Read every value below as a machine-learned estimate of what the stated method would give, not as a calculation or measurement. Some random noise has been added.

The estimated HSE prediction for the binding energy (positive if they attract) (between neutral defects) of interstitial Au next to interstitial Ni in monoclinic HfO2 (P21/c) is 2.3 eV.
For the chlorine-molybdenum pair (Cl_O–Mo_N) in sinoite (Si2N2O), the estimated HSE binding energy of the complex (isolated defects minus complex) for neutral defects is 4.1 eV.
What does estimated HSE give for the pairing energy (> 0 is attractive) for neutral defects of the Ti_Ge–W_i center in α-quartz GeO2? 0.5 eV.
We report the estimated HSE complex binding energy (neutral pair from neutral constituents, energy cost of separating the pair) for the (Hf_i–Bi_P) defect complex in gallium phosphide as 0.2 eV.
Estimated HSE puts the complex binding energy for neutral defects (isolated defects minus complex) for the (P_O + Ti_Ge) complex in rutile germanium(IV) oxide (P42/mnm) at about -0.56 eV.
What does estimated HSE give for the Eb (neutral pair from neutral constituents, > 0 is attractive) of Cu on W's site next to interstitial Cl in 2H-WS2 (P63/mmc)? 1.1 eV.
In the case of Ti on Mo's site next to interstitial Ta in 2H-MoS2 (P63/mmc), the association energy for neutral pair from neutral constituents (positive = bound) from estimated HSE is 2.0 eV.
Our estimated HSE estimate of the E_b for neutral defects (positive means attraction) for Na_In–Ti_i in monoclinic InGaZnO4 (No. 10, long-range-ordered alloy) is about 5.83 eV.
The estimated HSE functional places the pair binding energy (neutral pair from neutral constituents, energy released on pairing) for a defect pair of a Si dopant on a Zn site and a vacancy on the Se sublattice in cubic ZnSe at 1.9 eV.
Using estimated HSE, we find that the binding energy (positive if they attract) (between neutral defects) for the (N<sub>As</sub> + Ru<sub>i</sub>) complex in aluminium arsenide is 1.1 eV.
Estimated HSE binding energy (positive if they attract) (between neutral defects) for an Ag-for-Al substitution next to W in an interstitial position in alpha-aluminium oxide (R-3c): 6.63 eV.
System: a Hf–C defect pair (Hf_Si–C_O) in zircon-type O₄SiZr; functional: estimated HSE; binding energy E_b (neutral pair from neutral constituents, positive if bound): about 0.6 eV.
We report the estimated HSE binding energy E_b for neutral defects (> 0 is attractive) for the Fe-Nb pair (Fe(i)–Nb(i)) in 2H-molybdenum disulphide as about 1.8 eV.
The binding energy (positive if they attract) (between neutral defects) that estimated HSE assigns to Cd on Sr's site next to P on Ti's site in tetragonal SrTiO3 (I4/mcm) is about 1.1 eV.
The entry for the Sr–S complex (Sr_Be–S_O) in wurtzite BeO records the estimated HSE binding energy (neutral pair from neutral constituents, > 0 is attractive) as -1.1 eV.
Method: estimated HSE; property: association energy (isolated defects minus complex) for neutral defects; structure: a pair made of a boron interstitial and a sulfur interstitial (B_i–S_i) in cubic CdTe; value: about 3.1 eV.
Entry for Sb on Al's site next to interstitial Au in zinc-blende AlAs (F-43m): estimated HSE binding energy (neutral defects, positive if bound) = 1.5 eV.
System: a Mn dopant on an Al site complexed with a Sn dopant on an Al site (MnAl–SnAl) in θ-Al2O3; functional: estimated HSE; binding energy Eb (positive if bound) for neutral defects: 1.1 eV.
